Surrogate-model predictions

Task: estimate the surrogate r2SCAN+rVV10 result for ZrB2 (10-11) deposited on ZrC (100).
Answer: interfacial work of separation 2.69 J m⁻²

Q: What does surrogate r2SCAN+rVV10 give for LiPb (01-12) deposited on CdZnTe2 (112) [zincblende (110)] (remark: this method failed a lab check: work of separation)?
A: The interfacial work of separation is 0.57 J m⁻².

Q: What does surrogate r2SCAN+rVV10 give for Ni3Sn4 (001) deposited on Ag3PO4 (100) (remark: this method failed a lab check: work of separation)?
A: The interfacial work of separation is 1.61 J m⁻².

Task: estimate the surrogate r2SCAN+rVV10 result for Ta (100) deposited on CoSn2 (100).
Answer: interfacial work of separation 2.92 J m⁻²

Task: estimate the surrogate r2SCAN+rVV10 result for HfSi (210) deposited on LaZn (100).
Answer: interfacial work of separation 2.45 J m⁻²

Q: What does surrogate r2SCAN+rVV10 give for Zr5Al3C (10-11) deposited on Lu (10-11)?
A: The interfacial work of separation is 3.09 J m⁻².

Q: What does surrogate r2SCAN+rVV10 give for Cu (100) deposited on ScNi2 (111)?
A: The interfacial work of separation is 3.82 J m⁻².

Task: estimate the surrogate r2SCAN+rVV10 result for TaSi2 (0001) (C40 type) with a Rh (111) overlayer (remark: this method has passed no lab check, and failed one on pairs that react).
Answer: interfacial work of separation 5.2 J m⁻²

Q: What does surrogate r2SCAN+rVV10 give for MoP2 (010) deposited on ZnO (10-10) (remark: this method failed a lab check: work of separation)?
A: The interfacial work of separation is 1.38 J m⁻².

Task: estimate the surrogate r2SCAN+rVV10 result for V3B2 (110) deposited on LuMg (111).
Answer: interfacial work of separation 3.35 J m⁻²

Task: estimate the surrogate r2SCAN+rVV10 result for Co(0001) on W2B(101) (CuAl2 structure) (remark: this method has passed no lab check, and failed one on pairs that react).
Answer: interfacial work of separation 5.01 J m⁻²

Q: What does surrogate r2SCAN+rVV10 give for Ia-3 Y2O3(110) on R32 Ga7Te10(01-12)?
A: The interfacial work of separation is 0.83 J m⁻².

Task: estimate the surrogate r2SCAN+rVV10 result for LuIr2 (111) deposited on Pt2Ge (10-10).
Answer: interfacial work of separation 4.13 J m⁻²

Q: What does surrogate r2SCAN+rVV10 give for NiSi2 (110) deposited on CoB (210)?
A: The interfacial work of separation is 3.45 J m⁻².

Task: estimate the surrogate r2SCAN+rVV10 result for Cu(111) on YSi(111) (CrB structure) (remark: this method has passed no lab check, and failed one on pairs that react).
Answer: interfacial work of separation 2.42 J m⁻²

Q: What does surrogate r2SCAN+rVV10 give for CaTiO3 (010) deposited on Bi2SiO5 (110)?
A: The interfacial work of separation is 1.24 J m⁻².

Q: What does surrogate r2SCAN+rVV10 give for P6/mmm YCu5(10-10) on P3221 SiO2(10-10) (remark: this method failed a lab check: work of separation)?
A: The interfacial work of separation is 3.34 J m⁻².

Task: estimate the surrogate r2SCAN+rVV10 result for NbAu2 (10-10) deposited on TbHg (110).
Answer: interfacial work of separation 3.27 J m⁻²

Task: estimate the surrogate r2SCAN+rVV10 result for HfN (100) deposited on SiC2N4 (100) (remark: this method failed a lab check: work of separation).
Answer: interfacial work of separation 2.39 J m⁻²

Task: estimate the surrogate r2SCAN+rVV10 result for FeNi (100) deposited on Mo3Si (111).
Answer: interfacial work of separation 5.1 J m⁻²

Task: estimate the surrogate r2SCAN+rVV10 result for BaPd (010) deposited on PrH2 (110).
Answer: interfacial work of separation 0.76 J m⁻²

Task: estimate the surrogate r2SCAN+rVV10 result for R-3m NaInSe2(01-12) on P-421m BaS3(100).
Answer: interfacial work of separation 0.5 J m⁻²

Task: estimate the surrogate r2SCAN+rVV10 result for Pa-3 PdSb2(100) on P42/mnm RuO2(110).
Answer: interfacial work of separation 1.59 J m⁻²

Task: estimate the surrogate r2SCAN+rVV10 result for Pnma Ni2Ge(101) on Im-3m Mo(111).
Answer: interfacial work of separation 4.1 J m⁻²